compound & symmetry & system & theory & remark & E$_f$(q = -1, E$_F$ = E$_{VBM}$) [eV] \\
\hline
cubic K$_3$Sb & Fm$\bar{3}$m, no. 225 & P dopant on a Sb site, defect formation energy minimized over growth conditions & ML-r²SCAN+rVV10 with HSE06 band edges & further charges may be stable & 2.18 \\
rhombohedral HgIn$_4$As$_4$O & R3m, no. 160 & C dopant on an As site, defect formation energy minimized over growth conditions & ML-r²SCAN+rVV10 with HSE06 band edges & further charges may be stable & 3.35 \\
hexagonal InGaO$_3$ & P6$_3$/mmc, no. 194 & C dopant on an O site, defect formation energy minimized over growth conditions & ML-r²SCAN with HSE06 band edges & further charges may be stable & 7.72 \\
orthorhombic LaAg$_2$GaS$_4$ & I222, no. 23 & Ga-site vacancy, defect formation energy minimized over growth conditions & ML-r²SCAN with HSE06 band edges & further charges may be stable & 1.29 \\
hexagonal AlS & P$\bar{6}$m2, no. 187 & Ir dopant on a S site, defect formation energy minimized over growth conditions & ML-r²SCAN+rVV10 with HSE06 band edges & further charges may be stable & 3.43 \\
monoclinic ordered Cd$_{0.5}$Zn$_{0.5}$Te & Cm, no. 8 & interstitial H, defect formation energy minimized over growth conditions & ML-r²SCAN+rVV10 with HSE06 band edges & further charges may be stable & 2.91 \\
monoclinic BaB$_2$Se$_4$ & Cc, no. 9 & Br dopant on a Se site, defect formation energy minimized over growth conditions & ML-r²SCAN+rVV10 with HSE06 band edges & further charges may be stable & 4.98 \\
orthorhombic K$_3$Sc$_2$V$_{18}$W$_3$O$_{45}$ & Pbcn, no. 60 & O-site vacancy, defect formation energy minimized over growth conditions & ML-r²SCAN with HSE06 band edges & further charges may be stable & 3.81 \\
Ge2SeS & P21/m & F on Se's site, in the growth that favours it most & ML-r²SCAN+rVV10 with HSE06 band edges & further charges may be stable & 2.47 \\
triclinic Ba$_2$LiHgTe$_3$Se & P$\bar{1}$, no. 2 & Al dopant on a Ba site, defect formation energy minimized over growth conditions & ML-r²SCAN+rVV10 with HSE06 band edges & further charges may be stable & 2.97 \\
orthorhombic LaYZr$_2$O$_7$ & Imma, no. 74 & native O interstitial, defect formation energy minimized over growth conditions & ML-r²SCAN with HSE06 band edges & further charges may be stable & 3.90 \\
tetragonal Sr$_2$CuGaO$_3$S & P4/nmm, no. 129 & Mg dopant on a Ga site, defect formation energy minimized over growth conditions & ML-r²SCAN with HSE06 band edges & further charges may be stable & 0.68 \\
stannite CuZn$_2$GaS$_4$ & - & Br dopant on a S site, defect formation energy minimized over growth conditions & ML-r²SCAN with HSE06 band edges & further charges may be stable & 4.44 \\
BaS2 & C2/c & Bi on S's site, in the growth that favours it most & ML-r²SCAN+rVV10 with HSE06 band edges & further charges may be stable & 4.22 \\
monoclinic CaBi$_2$O$_4$ & C2/c, no. 15 & Sn dopant on a Bi site, defect formation energy minimized over growth conditions & ML-r²SCAN with HSE06 band edges & further charges may be stable & 3.67 \\
orthorhombic KNb$_3$O$_8$ & Cmcm, no. 63 & Ti dopant on a Nb site, defect formation energy minimized over growth conditions & ML-r²SCAN with HSE06 band edges & further charges may be stable & 2.52 \\
tetragonal Ag$_2$MnGeS$_4$ & I$\bar{4}$, no. 82 & Cl dopant on a S site, defect formation energy minimized over growth conditions & ML-r²SCAN+rVV10 with HSE06 band edges & further charges may be stable & 2.88 \\
tetragonal Zn$_3$BeSe$_4$ & I$\bar{4}$2m, no. 121 & Dy dopant on a Zn site, defect formation energy minimized over growth conditions & ML-r²SCAN with HSE06 band edges & further charges may be stable & 5.73 \\
orthorhombic TlAgTe & Pnma, no. 62 & O dopant on a Te site, defect formation energy minimized over growth conditions & ML-r²SCAN+rVV10 with HSE06 band edges & further charges may be stable & 2.57 \\
tetragonal YAgMgF$_6$ & P4$_2$nm, no. 102 & interstitial H, defect formation energy minimized over growth conditions & ML-r²SCAN with HSE06 band edges & further charges may be stable & 5.67 \\
ScSbSe3 & R3m & N on Se's site, in the growth that favours it most & ML-r²SCAN+rVV10 with HSE06 band edges & further charges may be stable & 2.07 \\
K4CdSbAs & R3m & O on Sb's site, in the growth that favours it most & ML-r²SCAN with HSE06 band edges & further charges may be stable & 3.09 \\
tetragonal Cu$_2$WS$_4$ & I$\bar{4}$2m, no. 121 & interstitial H, defect formation energy minimized over growth conditions & ML-r²SCAN+rVV10 with HSE06 band edges & further charges may be stable & 3.93 \\
trigonal CaTiTeO$_6$ & P312, no. 149 & Al dopant on a Ti site, defect formation energy minimized over growth conditions & ML-r²SCAN with HSE06 band edges & further charges may be stable & 2.75 \\
GaAl7O12 & R-3 & F on O's site, in the growth that favours it most & ML-r²SCAN with HSE06 band edges & further charges may be stable & 9.81 \\
Zr3GeO8 & C222 & Cl on O's site, in the growth that favours it most & ML-r²SCAN with HSE06 band edges & further charges may be stable & 7.89 \\
rhombohedral Zn$_2$OS & R3m, no. 160 & antisite S on the Zn sublattice, defect formation energy minimized over growth conditions & ML-r²SCAN with HSE06 band edges & further charges may be stable & 5.29 \\
rhombohedral ordered GeTe$_{0.5}$Se$_{0.5}$ & R3m, no. 160 & O dopant on a Te site, defect formation energy minimized over growth conditions & ML-r²SCAN+rVV10 with HSE06 band edges & further charges may be stable & 1.45 \\
rhombohedral ordered Ge$_{0.25}$Si$_{0.75}$ & R$\bar{3}$m, no. 166 & P dopant on a Si site, defect formation energy minimized over growth conditions & ML-r²SCAN with HSE06 band edges & further charges may be stable & 2.37 \\
orthorhombic Ba$_3$CaN$_2$F$_2$ & Pbcn, no. 60 & native F interstitial, defect formation energy minimized over growth conditions & ML-r²SCAN with HSE06 band edges & further charges may be stable & 1.61 \\
hexagonal GaSe & P6$_3$/mmc, no. 194 & N dopant on a Se site, defect formation energy minimized over growth conditions & ML-r²SCAN+rVV10 with HSE06 band edges & further charges may be stable & 2.46 \\
rhombohedral RbDyO$_2$ & R$\bar{3}$m, no. 166 & Mg dopant on a Dy site, defect formation energy minimized over growth conditions & ML-r²SCAN with HSE06 band edges & further charges may be stable & 2.82 \\